Surrogate-model predictions

We ran estimated r²SCAN on diffusion of interstitial vanadium in ordered zinc-blende SiGe (space group F$\bar{4}$3m, No. 216) (q = +1) and found that its migration barrier is 1.01 eV.
When the Mn$_{i}$–Sr$_{Si}$ pair in β-silicon nitride is calculated with ML-predicted HSE (remark: shallow levels aren't counted), the trap level E$_{t}$ − E$_{v}$ (+2/+1) is 0.78 eV.
When the Hf$_{Si}$–As$_{Si}$ pair in alpha-quartz silica (space group P3$_{2}$21, No. 154) is calculated with estimated HSE, the binding energy E$_{b}$ for Fermi level at the conduction band minimum (positive means attraction) is 0.8 eV.
We ran surrogate HSE on the H$_{i}$–Cl$_{i}$ pair in α-gallium nitride (remark: shallow levels aren't counted) and found that its trap depth E$_{c}$ − E$_{t}$ (+2/+1) is 1.45 eV.
We ran ML-predicted HSE on the Mn$_{i}$–C$_{i}$ pair in m-hafnium oxide (remark: shallow levels aren't counted) and found that its trap level E$_{t}$ − E$_{v}$ (+1/0) is 3.26 eV.
When the Lu$_{C}$–Cl$_{C}$ pair in 3C-silicon carbide is calculated with ML-predicted HSE (remark: shallow levels aren't counted), the trap level E$_{t}$ − E$_{v}$ (+4/+3) is 0.38 eV.
When the Y$_{Ga}$–Cd$_{Ga}$ pair in β-gallium oxide (space group C2/m, No. 12) is calculated with ML-predicted HSE, the binding energy E$_{b}$ for Cd$_{Ga}^{-1}$ + Y$_{Ga}^{0}$ ⇌ (Cd$_{Ga}$-Y$_{Ga}$)$^{-1}$ (positive means attraction) is 0.03 eV.
When the Fe$_{Al}$–C$_{O}$ pair in sapphire (alumina) is calculated with ML-estimated HSE (remark: shallow levels aren't counted), the trap level E$_{t}$ − E$_{v}$ (+3/+2) is 2.16 eV.
We ran ML-HSE on Al on B's site next to F on As's site in cubic BAs (space group F-43m) and found that its binding energy E$_{b}$ for Al$_{B}^{0}$ + F$_{As}^{+2}$ ⇌ (Al$_{B}$-F$_{As}$)$^{+2}$ (positive means attraction) is 1.2 eV.
When B on Mo's site next to Te on S's site in 2H-MoS2 (space group P63/mmc) is calculated with ML-HSE, the binding energy E$_{b}$ for B$_{Mo}^{0}$ + Te$_{S}^{0}$ ⇌ (B$_{Mo}$-Te$_{S}$)$^{0}$ (positive means attraction) is 0.94 eV.
We ran ML-predicted HSE on the Vac$_{In}$–La$_{In}$ pair in bixbyite indium oxide and found that its binding energy E$_{b}$ for neutral defects (positive means attraction) is 0.84 eV.
We ran ML-predicted HSE on Sc migration by the vacancy mechanism in Si (space group Fd-3m) (diamond-cubic, on Si's site, paired with a vacancy of Si, charge 0) and found that its migration barrier is 2.15 eV.
When the Vac$_{N}$–Y$_{Si}$ pair in sinoite (disilicon dinitride oxide) is calculated with ML-predicted HSE, the binding energy E$_{b}$ for neutral defects (positive means attraction) is 4.58 eV.
We ran estimated HSE on the Li$_{Y}$–Al$_{Y}$ pair in bixbyite yttrium oxide (remark: shallow levels aren't counted) and found that its trap depth E$_{c}$ − E$_{t}$ (+1/0) is 4.67 eV.
When diffusion of interstitial iron in ordered ferroelectric HZO (space group Pc, No. 7) (q = +2) is calculated with ML-estimated r²SCAN, the migration barrier is 2.17 eV.
When Hf on B's site next to interstitial Co in h-BN (space group P63/mmc) is calculated with estimated HSE (remark: shallow levels aren't counted), the trap level E$_{t}$ − E$_{v}$ (+3/+2) is 0.64 eV.
When interstitial C next to interstitial F in C (space group Fd-3m) is calculated with ML-predicted HSE, the binding energy E$_{b}$ for C$_{i}^{+1}$ + F$_{i}^{-1}$ ⇌ (C$_{i}$-F$_{i}$)$^{0}$ (positive means attraction) is 2.85 eV.
We ran estimated HSE on diffusion of interstitial calcium in rutile germanium dioxide (space group P4$_{2}$/mnm, No. 136) (q = +2) and found that its migration barrier is 0.44 eV.
We ran ML-r²SCAN on La migration by the vacancy mechanism in MgO (space group Fm-3m) (rock-salt, on Mg's site, paired with a vacancy of Mg, charge -1) and found that its migration barrier is 3.1 eV.